Estimated by a model fitted to DFT

crystal  space group  system  method  result
cubic yttrium sesquioxide  -  Al_Y–Cd_Y center  ML-estimated HSE06 hybrid DFT  pair binding energy for Al_Y′ + Cd_Y′′ → (Al_Y–Cd_Y)′′′ (energy cost of separating the pair) 0.41 eV
zinc-blende indium monophosphide  F-43m  Ga_P–Ni_In center  ML-HSE06 hybrid DFT  pair binding energy for Ga_P^{••} + Ni_In^{•} → (Ga_P–Ni_In)^{•••} (energy cost of separating the pair) 1.59 eV
zinc-blende boron nitride  -  Sn_B–N_i center  ML-HSE06 hybrid DFT  pair binding energy for neutral pair from neutral constituents (energy cost of separating the pair) 3.67 eV
ZrSiO4  I41/amd  Lu on Zr's site next to interstitial H  ML-predicted HSE06 hybrid DFT  pair binding energy for Lu_Zr^{×} + H_i^{•} → (Lu_Zr–H_i)^{•} (energy cost of separating the pair) 0.19 eV
A-type lanthanum sesquioxide  -  Ge_La–Cr_i center  ML-estimated HSE06 hybrid DFT  pair binding energy for Ge_La^{•} + Cr_i^{•} → (Ge_La–Cr_i)^{••} (energy cost of separating the pair) 0.75 eV
carbon  Fd-3m  substitutional sulfur impurity next to a substitutional vanadium impurity  estimated HSE06 hybrid DFT  pair binding energy for S_C^{•} + vanadium_C^{×} → (S_C–vanadium_C)^{•} (energy cost of separating the pair) 2.38 eV
4H-carborundum  -  Ti_C–Ti_Si center  surrogate HSE06 hybrid DFT  pair binding energy for Ti_C^{×} + Ti_Si′ → (Ti_C–Ti_Si)′ (energy cost of separating the pair) 0.6 eV
ferroelectric orthorhombic hafnium(IV) oxide  -  N_O–Ni_i center  ML-HSE06 hybrid DFT  pair binding energy for N_O′ + Ni_i^{×} → (N_O–Ni_i)′ (energy cost of separating the pair) 0.44 eV
zinc-blende GaAs  F-43m  O on As's site next to W on Ga's site  estimated HSE06 hybrid DFT  pair binding energy for neutral pair from neutral constituents (energy cost of separating the pair) 1.43 eV
α-quartz GeO2  P3121  P on O's site next to Ti on Ge's site  ML-estimated HSE06 hybrid DFT  pair binding energy for P_O^{••} + Ti_Ge^{×} → (P_O–Ti_Ge)^{••} (energy cost of separating the pair) 0.87 eV
wurtzite gallium mononitride  -  C_i–Co_i center  ML-HSE06 hybrid DFT  pair binding energy for C_i′ + Co_i^{•} + e⁻ → (C_i–Co_i)′ (energy cost of separating the pair) 1.63 eV
zinc telluride  F-43m  Nb_Zn–Sb_Zn center  surrogate HSE06 hybrid DFT  pair binding energy for Fermi energy at the conduction band edge (energy cost of separating the pair) 0.01 eV
bixbyite diindium trioxide  Ia-3  Mo_In–Vac_O center  ML-predicted HSE06 hybrid DFT  pair binding energy for Mo_In^{•} + Vac_O^{•} + e⁻ → (Mo_In–Vac_O)^{•} (energy cost of separating the pair) 0.37 eV
2H-tungsten(IV) sulfide  -  Ge_W–Re_W center  surrogate HSE06 hybrid DFT  pair binding energy for neutral pair from neutral constituents (energy cost of separating the pair) 1.23 eV
sinoite (disilicon dinitride oxide)  -  Fe_Si–Ge_Si center  ML-predicted HSE06 hybrid DFT  pair binding energy for neutral pair from neutral constituents (energy cost of separating the pair) 0.13 eV
monoclinic gallium sesquioxide  -  Vac_O–Li_i center  surrogate HSE06 hybrid DFT  pair binding energy for neutral pair from neutral constituents (energy cost of separating the pair) 0.17 eV
zinc-blende SiGe  F-43m  interstitial O next to interstitial vanadium (V, which isn't a vacancy), an ordered alloy  ML-estimated HSE06 hybrid DFT  pair binding energy for O_i^{×} + vanadium_i^{×} → (O_i–vanadium_i)^{×} (energy cost of separating the pair) 0.57 eV
zinc-blende CdTe  F-43m  C on Te's site next to Na on Cd's site  ML-HSE06 hybrid DFT  pair binding energy for neutral pair from neutral constituents (energy cost of separating the pair) 0.62 eV
ordered Hf0.5Zr0.5O2  Pc  N_O–O_i center, alloy with ordered site occupancy  estimated HSE06 hybrid DFT  pair binding energy for N_O′ + O_i^{×} → (N_O–O_i)′ (energy cost of separating the pair) 0.73 eV
wurtzite ZnO  P63mc  Li on Zn's site next to interstitial Na  ML-estimated HSE06 hybrid DFT  pair binding energy for Fermi energy at mid-gap (energy cost of separating the pair) 0.83 eV
cubic calcium difluoride  -  Cl_F–Vac_Ca center  surrogate HSE06 hybrid DFT  pair binding energy for Cl_F^{•} + Vac_Ca^{×} → (Cl_F–Vac_Ca)^{•} (energy cost of separating the pair) 3.69 eV
beta-trisilicon tetranitride  P63/m  Sc_Si–Cr_i center  ML-estimated HSE06 hybrid DFT  pair binding energy for Fermi energy at mid-gap (energy cost of separating the pair) 1.08 eV
cuprite red copper oxide  -  Al_Cu–Mn_i center  estimated HSE06 hybrid DFT  pair binding energy for Al_Cu^{••} + Mn_i^{•} → (Al_Cu–Mn_i)^{•••} (energy cost of separating the pair) -1.03 eV
wurtzite aluminium nitride  P63mc  Sc_Al–Ni_i center  ML-estimated HSE06 hybrid DFT  pair binding energy for Sc_Al^{×} + Ni_i^{••} → (Sc_Al–Ni_i)^{••} (energy cost of separating the pair) 0.2 eV
2H-WSe2  P63/mmc  N on Se's site next to interstitial Ni  surrogate HSE06 hybrid DFT  pair binding energy for neutral pair from neutral constituents (energy cost of separating the pair) 1.23 eV
α-aluminum(III) oxide  R-3c  C_Al–Sr_Al center  ML-estimated HSE06 hybrid DFT  pair binding energy for C_Al′′′ + Sr_Al′ → (C_Al–Sr_Al)′′′′ (energy cost of separating the pair) -0.41 eV
zinc-blende gallium(III) antimonide  F-43m  Mo_Ga–Be_i center  surrogate HSE06 hybrid DFT  pair binding energy for Fermi energy at mid-gap (energy cost of separating the pair) 0.58 eV
zinc-blende AlAs  F-43m  Lu on Al's site next to Nb on Al's site  ML-predicted HSE06 hybrid DFT  pair binding energy for Fermi energy at mid-gap (energy cost of separating the pair) 0.12 eV
indium gallium zinc oxide  P2/m  Mg_Zn–O_Ga center, alloy with ordered site occupancy  ML-estimated HSE06 hybrid DFT  pair binding energy for Mg_Zn^{×} + O_Ga^{×} → (Mg_Zn–O_Ga)^{×} (energy cost of separating the pair) 0.29 eV
antiferrodistortive strontium titanium trioxide  -  Fe_Sr–Y_Sr center  ML-estimated HSE06 hybrid DFT  pair binding energy for Fe_Sr^{×} + Y_Sr^{•} → (Fe_Sr–Y_Sr)^{•} (energy cost of separating the pair) -0.07 eV
monoclinic ZrO2  P21/c  Hf on Zr's site next to In on Zr's site  ML-predicted HSE06 hybrid DFT  pair binding energy for Hf_Zr^{×} + In_Zr^{×} → (Hf_Zr–In_Zr)^{×} (energy cost of separating the pair) -0.02 eV
diamond-cubic Ge  Fd-3m  N on Ge's site next to interstitial Ni  surrogate HSE06 hybrid DFT  pair binding energy for neutral pair from neutral constituents (energy cost of separating the pair) 0.56 eV